Learned estimates of DFT results for known or invented materials.

Crystal; Space group; Case; Theory; Remark; Result
Ir3CuZnZr; P4/mmm, No. 123; -; ML-r²SCAN; -; formation energy per atom -0.46 eV atom⁻¹
Pd2HoSi; Pnma, No. 62; (100) face; ML-r²SCAN; -; work function Φ 2.87 eV
amorphous Ge40Hf27La18P15 oxynitride with 46% N; -; -; ML-r2SCAN with HSE06's shift; "a learned potential made the glass; this method failed a lab check"; predicted E_Tauc 3.73 eV
Si/Si0.96875Ge0.03125 on Ge(110); -; -; ML-HSE06 + spin-orbit coupling; this method failed a lab check; conduction band offset Ec(Si0.96875Ge0.03125) − Ec(Si) 0.01 eV
ZnSrSe2; P3m1, No. 156; Pd-on-Sr substitution, in the growth that favours it most; ML-r2SCAN+rVV10 with HSE06 band edges; further charges may be stable; midgap formation energy 1.07 eV
Ba18Si2As9P7; P-43n, No. 218; P vacancy defect; ML-r2SCAN+rVV10 with HSE06 band edges; further charges may be stable; (+1/0) level relative to the valence band maximum 1.10 eV
Hf3KP4; Cmmm, No. 65; -; ML-r²SCAN; -; compression modulus 88 GPa
RuLa3ON4; P4/mbm, No. 127; -; ML-r2SCAN+rVV10; -; predicted electronic band gap 0.00 eV
SrHCl(001) with a Sr2B2O5(101) overlayer, lattice match 2; -; -; ML-r2SCAN+rVV10 with HSE06 band edges; -; valence band offset Ev(Sr2B2O5) − Ev(SrHCl) -0.06 eV
Rh2CrZn; P4/mmm, No. 123; -; ML-r²SCAN; -; predicted electronic band gap 0.00 eV
Sc8CrFe14Mo7As2O48; P-1; -; ML-r2SCAN+U+rVV10 and HSE06; -; static dielectric constant 19.9
ZrY2O5; Cmc21, No. 36; O self-interstitial; ML-HSE; further charges may be stable; (0/-1) level relative to the valence band maximum 2.21 eV
AgRhCr2; Pmm2, No. 25; -; ML-r²SCAN; -; Drude plasma frequency 3.16 eV
Se5O; C2/c, No. 15; (20-1) face; ML-r2SCAN+rVV10; -; ionisation energy 5.44 eV
glassy (Ga2O3)0.379(In2O3)0.234(TiO2)0.387; -; -; ML-r²SCAN; a learned potential made the glass; static dielectric constant 15.7
RhPSe; Pca21; (001) surface; ML-r2SCAN+rVV10; -; surface energy per unit area 1.25 J/m²